Estimated by a model fitted to DFT

Q: What does ML-r²SCAN+rVV10 give for a film of ZrTe(11-20) [P-6m2] on BAs(111)A [F-43m] (remark: this method failed a lab check: work of separation)?
A: The work of separation W_sep is 1.64 J/m2.

Q: What does ML-r²SCAN+rVV10 give for a film of CrO2(100) [P42/mnm] on MgRh2O4(110) [Fd-3m] (remark: this method failed a lab check: work of separation)?
A: The work of separation W_sep is 2.84 J/m2.

Task: estimate the ML-r²SCAN+rVV10 result for a film of Sr2NI(0001) [R-3m] on Ba2ZnN2(101) [I4/mmm].
Answer: work of separation W_sep 0.3 J/m2

Q: What does ML-r²SCAN+rVV10 give for a film of Sr2Ta2O7(010) [Cmcm] on ThOTe(001) [P4/nmm]?
A: The work of separation W_sep is 0.27 J/m2.

Q: What does ML-r²SCAN+rVV10 give for a film of V(110) on MoSi2(001) (remark: this method has passed no lab check, and failed one on pairs that react)?
A: The work of separation W_sep is 4.83 J/m2.

Q: What does ML-r²SCAN+rVV10 give for a film of W2C(111) [Pbcn] on LaPb3(100) [Pm-3m]?
A: The work of separation W_sep is 2.55 J/m2.

Q: What does ML-r²SCAN+rVV10 give for a film of BaMoO3(110) [Pm-3m] on K2Te(110) [Fm-3m] (remark: this method failed a lab check: work of separation)?
A: The work of separation W_sep is 0.75 J/m2.

Q: What does ML-r²SCAN+rVV10 give for P4/mcc NbTe4(100) on Fm-3m Na2S(110) (remark: this method failed a lab check: work of separation)?
A: The work of separation W_sep is 0.39 J/m2.

Q: What does ML-r²SCAN+rVV10 give for Pmn21 Ag3PSe4(010) on I-42m Ag2BaGeS4(100)?
A: The work of separation W_sep is 0.46 J/m2.

Q: What does ML-r²SCAN+rVV10 give for a film of K(110) on MoSi-terminated Mo3Si(001) (remark: this method has passed no lab check, and failed one on pairs that react)?
A: The work of separation W_sep is 1.07 J/m2.

Q: What does ML-r²SCAN+rVV10 give for a film of Si3N4(0001) [P63/m] on Bi2O2S(011) [Pnnm]?
A: The work of separation W_sep is 1.59 J/m2.

Task: estimate the ML-r²SCAN+rVV10 result for a film of MnPt(101) [P4/mmm] on Hf3AlN(001) [Cmcm].
Answer: work of separation W_sep 3.52 J/m2

Q: What does ML-r²SCAN+rVV10 give for a film of PaAs(100) [Fm-3m] on Mg3NF3(100) [Pm-3m] (remark: this method failed a lab check: work of separation)?
A: The work of separation W_sep is 1.95 J/m2.

Task: estimate the ML-r²SCAN+rVV10 result for a film of Ru(0001) [P63/mmc] on Zr(0001) [P63/mmc].
Answer: work of separation W_sep 5.22 J/m2

Q: What does ML-r²SCAN+rVV10 give for I4/mmm HfH2(112) on R-3m PtCoO2(0001)?
A: The work of separation W_sep is 4.92 J/m2.

Q: What does ML-r²SCAN+rVV10 give for a film of KF(100) [Fm-3m] on Ba2NF(10-14) [R-3m]?
A: The work of separation W_sep is 0.38 J/m2.

Task: estimate the ML-r²SCAN+rVV10 result for a film of Cu2SnTe3(010) [Imm2] on CaTi2O4(021) [Cmcm].
Answer: work of separation W_sep 1.52 J/m2

Q: What does ML-r²SCAN+rVV10 give for a film of SrMg2As2(0001) [P-3m1] on Ca3Ti2O7(100) [Cmc21]?
A: The work of separation W_sep is 1.35 J/m2.

Task: estimate the ML-r²SCAN+rVV10 result for a film of Ta2B(211) [I4/mcm] on RbH(110) [Fm-3m] (remark: this method failed a lab check: work of separation).
Answer: work of separation W_sep 1.03 J/m2

Task: estimate the ML-r²SCAN+rVV10 result for a film of RuO2(100) [P42/mnm] on ZnSiAs2(110) [I-42d] (remark: this method failed a lab check: work of separation).
Answer: work of separation W_sep 1.72 J/m2

Task: estimate the ML-r²SCAN+rVV10 result for a film of Pd(100) [Fm-3m] on Sr2NI(10-14) [R-3m] (remark: this method failed a lab check: work of separation).
Answer: work of separation W_sep 1.47 J/m2

Task: estimate the ML-r²SCAN+rVV10 result for a film of Pt(001) on diamond-structured C(001) (remark: this method failed its lab check).
Answer: work of separation W_sep 3.65 J/m2

Task: estimate the ML-r²SCAN+rVV10 result for a film of V2AlC(10-10) [P63/mmc] on Cu2SnTe3(010) [Imm2].
Answer: work of separation W_sep 1.08 J/m2

Task: estimate the ML-r²SCAN+rVV10 result for a film of GdSb(100) [Fm-3m] on Ti8C5(0001) [R-3m].
Answer: work of separation W_sep 2.84 J/m2